Machine-learning estimates for real and hypothetical materials.

MgSiAs2 [I-42d] was studied in ML-r²SCAN, where its total infrared intensity equals 1290 km/mol.
Within ML-r²SCAN, AgGaOSe [P2₁/c] is found to have a total infrared intensity of 1816 km/mol.
LaYS₄ [P2₁] was studied in ML-r2SCAN+rVV10 and r2SCAN, where its total infrared intensity equals 2223 km/mol.
PbZn₂(HPO₃)₃ [Cm] was studied in ML-r2SCAN+U and HSE06, where its total infrared intensity equals 11200 km/mol.
HgMg₃O₄ [Cmmm] was studied in ML-r2SCAN and HSE06, where its total infrared intensity equals 5468 km/mol.
FrNa₂TaSe₄ [I-42m] was studied in ML-r2SCAN+rVV10 and r2SCAN, where its total infrared intensity equals 981 km/mol.
Within ML-r2SCAN+U+rVV10 and HSE06, P₃O₇ [P1] is found to have a total infrared intensity of 9378 km/mol.
V₅NiS₇O₆ [Pna2₁] was studied in ML-r2SCAN+U+rVV10 and HSE06, where its total infrared intensity equals 13755 km/mol.
PdIn₁₅Se₁₆S₈ [P1] was studied in ML-r2SCAN+rVV10 and r2SCAN, where its total infrared intensity equals 4103 km/mol.
Within ML-r2SCAN+rVV10 and r2SCAN, Ba₄SbNTe [Cmcm] is found to have a total infrared intensity of 4324 km/mol.
Cs₄MnSb₂Cl₁₂ [R-3m] was studied in ML-r2SCAN+rVV10 and r2SCAN, where its total infrared intensity equals 3862 km/mol.
Cd₃Se₂S [Cc] was studied in ML-r2SCAN+rVV10 and r2SCAN, where its total infrared intensity equals 1212 km/mol.